About these data: all values are estimated by a machine-learned model of the named method and are neither calculated nor measured. Some random noise has been added.

We report the estimated HSE06 hybrid DFT pairing energy for neutral defects (energy released on pairing) for the S interstitial neighboring a Br-on-N substitution in h-boron nitride as 7.5 eV.
The estimated HSE06 hybrid DFT number for the association energy (> 0 is attractive) for neutral pair from neutral constituents of tungsten-site rhenium complexed with an iron interstitial defect in tungstenite (tungsten(IV) sulfide) (P63/mmc) is about 0.97 eV.
In estimated HSE06 hybrid DFT, the E<sub>b</sub> for neutral defects (> 0 is attractive) associated with substitutional hafnium on the silicon site adjacent to the boron interstitial in 3C-SiC (F-43m) is 0.48 eV.
Property: binding energy for neutral defects (isolated defects minus complex); system: the (Te_O + Hᵢ) complex in alpha-quartz SiO₂; estimated HSE06 hybrid DFT value: -0.3 eV.
Property: complex binding energy for neutral pair from neutral constituents (isolated defects minus complex); system: Mg on Cu's site next to Si on Cu's site in Cu2O (Pn-3m); estimated HSE06 hybrid DFT value: 1.6 eV.
Estimated HSE06 hybrid DFT puts the defect-pair binding energy for ML MoSe₂ containing a single Sb atom replacing Se and the N_Se substitutional defect as nearest neighbours (remark: all defects neutral) at 1.0 eV.
This section concerns Pt on Si's site next to interstitial F in 3C-SiC (F-43m), whose complex binding energy (positive means attraction) for neutral pair from neutral constituents in estimated HSE06 hybrid DFT is about 2.0 eV.
